{"compound": "orthorhombic Pd2Se3 (palladium selenide)", "space_group": "Pbcn, #60", "method": "ML-r²SCAN+rVV10", "modulus of rigidity [GPa]": 22.9}
{"compound": "InS(100)/Ba2ZnAs2(010)", "method": "ML-r²SCAN+rVV10", "remark": "this method failed a lab check", "work per unit area to separate the interface into two free surfaces [J/m²]": 0.61}
{"compound": "orthorhombic Cd3ZnTe4 (cadmium zinc telluride)", "space_group": "Pmn21, #31", "method": "ML-r²SCAN+rVV10", "m_h [m_e]": 0.66}
{"compound": "BeCdSi2P4", "space_group": "I-4", "system": "at 300 K", "method": "ML-DFT (r2SCAN)", "isotope-pure lattice thermal conductivity (LTC) [W m⁻¹ K⁻¹]": 21.0}
{"compound": "PtS", "space_group": "R-3m", "method": "ML-r²SCAN+rVV10", "modulus of rigidity [GPa]": 30.7}
{"compound": "amorphous Ca59Al17Zn13Ge11 oxide", "method": "ML-DFT (r2SCAN)", "remark": "a learned potential made the glass", "low-frequency dielectric constant": 12.0}
{"compound": "Sr in contact with ZnS(001)", "method": "ML-DFT (r2SCAN)", "interface energy [J/m²]": -4.41}
{"compound": "monoclinic Ca2Cl3F(001)", "space_group": "C2/c, #15", "method": "ML-r²SCAN+rVV10", "specific surface energy [J/m²]": 0.31}
{"compound": "metallic rhodium (Rh)", "system": "dilute Ba dopant", "method": "ML-DFT (r2SCAN)", "impurity solution energy relative to its pure element [eV]": 4.06}
{"compound": "hexagonal perovskite Ba3MgSb2O9", "system": "Na dopant on a Ba site", "method": "ML-r²SCAN with HSE06 band edges", "remark": "further charges may be stable", "(0/-) level relative to the valence band maximum [eV]": 0.89}
{"compound": "monoclinic Hf3TiN2 (hafnium titanium nitride)", "space_group": "Pm, #6", "system": "neutral N monovacancy, N-rich", "method": "ML-DFT (r2SCAN)", "formation energy E_f [eV]": 4.25}
{"compound": "monoclinic Mg3SbI3", "space_group": "Pm, #6", "method": "ML-r²SCAN+rVV10", "m_e* [m_e]": 0.35}
{"compound": "rhombohedral calcium metagermanate (CaGeO3)", "space_group": "R-3c, #167", "system": "(10-14) face", "method": "ML-r²SCAN+rVV10", "valence band maximum below the vacuum level [eV]": 7.00}
{"compound": "Sr2CaMo3O12", "space_group": "I41/a", "system": "Ca on Mo's site", "method": "ML-r²SCAN with HSE06 band edges", "remark": "further charges may be stable", "(0/-) level relative to the valence band maximum [eV]": 2.41}
{"compound": "orthorhombic Pt4PbSb3 (platinum lead antimonide)", "space_group": "Imm2, #44", "system": "(101) face", "method": "ML-RPBE", "E_ads of OOH (RPBE) [eV]": 3.79}
{"compound": "orthorhombic GdIrGe (gadolinium iridium germanide)", "space_group": "Pnma, #62", "system": "(100) face", "method": "an ML model of the study of adsorption in HSE06 (starting from r²SCAN's structures)", "energy of hydrogen adsorption with the Heyd–Scuseria–Ernzerhof (HSE06) functional [eV]": -0.72}